Fe4MgGe6 (I-42m, tetragonal) / ML-r2SCAN / plasma frequency: 0.8 eV
crystalline VWC2 on amorphous HfO2 / ML-r2SCAN (remark: a learned potential made the glass) / unrelaxed work of separation: 1.4 J/m²
CsEuCl3 (Pm-3m) / ML-r²SCAN+rVV10 / energy of formation: -2.6 eV/atom
a-As0.24Sb0.22Te0.28Se0.26 / ML-r²SCAN+rVV10 (remark: a learned potential made the glass) / density: 5.3 g/cm³